Estimates only: a machine-learned model predicted what each named method would give, and no value below is a calculation or measurement. Some random noise has been added.

With the ML-estimated r2SCAN functional, the relaxed adhesion energy (work per area to split the interface, minimized over which surface keeps the impurity) for Cu(111) bonded to B-ended HfB2(0001) (aluminium diboride structure) with 3.9 S atoms per square nanometre in between (remark: not checked against measurements) works out to 1.3 J/m².
Using ML-estimated r2SCAN, we find that the relaxed film-substrate work of separation for Rh(001) on HfO2(-111) (baddeleyite structure) with Zr at a coverage of 1/2 ML trapped beneath the film (remark: not checked against measurements) is 1.1 J/m2.
Our ML-estimated r2SCAN+rVV10 estimate of the relaxed work of separation (impurity left on the energetically preferred surface) for In(101) on SrO(001) (rock salt structure) with an amount of F equivalent to 0.62 ML between them (remark: this method failed a lab check: a work of adhesion's change between two substrates) is 1.2 J/m2.
The ML-estimated r2SCAN+rVV10 prediction for the film-substrate work of separation (including relaxation, with the impurity remaining on the surface where it is more stable) of CuPd(110) in contact with YF3(001) (β-YF3 structure) across an interface containing B at 5.7 atoms per nm² (remark: this method failed a lab check: a work of adhesion's change between two substrates) is 0.75 J/m2.
For a system consisting of the In(101)-on-FeB-type HfSi(111) interface carrying 1/2 ML of F (remark: this method has passed no lab check, and failed one on pairs that react), the ML-estimated r2SCAN+rVV10 interfacial work of separation is 0.6 J/m2.
ML-estimated r2SCAN+rVV10 predicts the relaxed adhesion energy (work per area to split the interface, minimized over which surface keeps the impurity) for the V(110)/polar orthorhombic hafnia-type ZrO2(110) junction incorporating 2.7 Mg atoms per square nanometre (remark: this method failed a lab check: a work of adhesion's change between two substrates) to be 2.1 J/m².
In the case of rock salt-type ZrN(001) coated with Sn(100), with 3.8 B atoms per square nanometre at the boundary (remark: not checked against measurements), the interfacial work of separation (both surfaces relaxed, impurity retained by the one that binds it more strongly) from ML-estimated r2SCAN is about 1.23 J/m².
Our ML-estimated r2SCAN estimate of the relaxed work of adhesion for Li(110) on AlN(11-20) (wurtzite structure) with F impurities at 9.4e14 cm⁻² where the two meet (remark: not checked against measurements) is about 1.73 J/m2.
Next is TiN(001) on HfO2(100) (polar orthorhombic hafnia structure) with 4.7e14 C atoms per square centimetre where the two meet (remark: this method failed a lab check: a work of adhesion's change between two substrates), where ML-estimated r2SCAN+rVV10 puts the interfacial work of separation at 1.8 J/m2.
The ML-estimated r2SCAN value of the relaxed interfacial work of separation for an interface holding 7.7 O atoms per square nanometre between Cr(110) and antifluorite-type Na2O(111) (remark: not checked against measurements) is 0.5 J/m2.
The table lists the ML-estimated r2SCAN+rVV10 relaxed work of separation (impurity left on the energetically preferred surface) for the Cu(111)/rhombohedral MoB2-type MoB2(10-14) boundary decorated with 0.17 ML of Cr (remark: this method has passed no lab check, and failed one on pairs that react) as 3.31 J/m².
With exchange and correlation described by ML-estimated r2SCAN, the relaxed work of separation (impurity left on the energetically preferred surface) for Rh(001) on BaWO4(001) (scheelite structure) with Mn at 0.44 monolayer coverage where the two meet (remark: not checked against measurements) is 1.0 J/m2.
The entry for BiOCl(001) (matlockite structure) covered first with H at an areal density of 3.3 nm^-2 and then with Ru(0001) (remark: this method failed a lab check: a work of adhesion's change between two substrates) records the ML-estimated r2SCAN+rVV10 relaxed interfacial work of separation as 0.5 J/m².
In the case of an overlayer of Ir(111) on Nb2O5(110) (B-type pentoxide structure) with 13.6 F atoms per square nanometre at the buried interface (remark: this method failed a lab check: a work of adhesion's change between two substrates), the relaxed separation work (lower of the values for leaving the impurity on the film or on the substrate) from ML-estimated r2SCAN+rVV10 is about 1.1 J/m².
ML-estimated r2SCAN+rVV10 | rock salt-type TiN(001) coated with Ir(001), with an amount of H equivalent to 1/4 ML at the boundary (remark: this method has passed no lab check, and failed one on pairs that react) | relaxed separation energy per unit area | 2.6 J/m²
Question: For Ag(111) deposited over C at a dose of 3.7e14 cm^-2 on α-cristobalite-type SiO2(101) (remark: this method failed a lab check: a work of adhesion's change between two substrates), what is the relaxed work of separation in ML-estimated r2SCAN+rVV10? Answer: 0.6 J/m².
For the impurity-modified work of separation for In(101) deposited over 7.2e14 S atoms per square centimetre on Al-ended aluminium diboride-type AlB2(0001) (remark: this method has passed no lab check, and failed one on pairs that react), the ML-estimated r2SCAN+rVV10 value is about 0.5 J/m2.
